Rough figures, taken from calculations and perturbed at random.

As for interstitial Mo diffusion in GaN (gallium(III) nitride) (charge state +2, unpaired electrons: 2), the migration barrier (within the (0 0 1) plane) with approximate DFT-HSE06 comes out at about 1.64 eV.
Q: What is the approximate DFT-r2SCAN migration barrier (within the (0 0 1) plane) for interstitial Be diffusion in ordered zinc-blende In₀.₅Ga₀.₅As (charge state +2)? A: 1.18 eV.
For vacancy-mediated S diffusion on the O sublattice in bixbyite yttrium(III) oxide (charge state +2), the migration barrier (in all three dimensions) expected from approximate DFT-HSE06 is 2.73 eV.
Here the migration barrier (in all three dimensions) for interstitial Mo diffusion in cuprite dicopper oxide (charge state +2) (remark: The search reached its limit of time before it had tried every likely hop, so a lower path is likelier than usual) is given by approximate DFT-HSE06 as about 1.4 eV.
Our approximate DFT-HSE06 estimate of the migration barrier (along [0 1 0]) for Au migration by the interstitial mechanism in Al2O3 (C2/m, θ-phase, charge +1) is 0.40 eV.
Within the approximate DFT-HSE06 approximation, the migration barrier (within the (0 0 1) plane) for interstitial Ga diffusion in AlN (aluminum nitride) (charge state +3) takes the value about 1.26 eV.
In the case of vacancy-mediated Sc diffusion on the Zr sublattice in monoclinic zirconium oxide (charge state -5) (remark: The guest and the vacancy have formal charges of one sign, so they may repel, and be kept together only by the definition), the migration barrier (along [0 0 1]) from approximate DFT-r2SCAN is 2.1 eV.
Checked the approximate DFT-r2SCAN migration barrier (in all three dimensions) for vacancy-mediated P diffusion on the As sublattice in GaAs (gallium(III) arsenide) (charge state -1) and got 2.19 eV.
Approximate DFT-r2SCAN predicts the migration barrier (along [0 0 1]) for interstitial K diffusion in rutile germanium oxide (charge state +1) to be about 0.42 eV.
System: vacancy-mediated Mg diffusion on the B sublattice in zinc-blende boron nitride (charge state -4) (remark: The guest and the vacancy have formal charges of one sign, so they may repel, and be kept together only by the definition); functional: approximate DFT-HSE06; migration barrier (in all three dimensions): about 3.02 eV.
We consider Nb migration by the vacancy mechanism in TiN (Fm-3m, rock-salt, on Ti's site, paired with a vacancy of Ti), for which the approximate DFT-r2SCAN migration barrier (in all three dimensions) is about 4.34 eV.
